Estimated by a model fitted to DFT

With surrogate HSE06, we obtain for an interstitial Co atom immediately neighbouring a single Au atom replacing Si in silicon an energy lowering upon pairing, Au_Si(-1) + Co_i(+1) → Au_Si–Co_i(0) of 1.04 eV.
With estimated r2SCAN, we obtain for scandium migration by the interstitial mechanism in CaF2 [Fm-3m] (fluorite-type, charge +3) a migration barrier of 2.51 eV.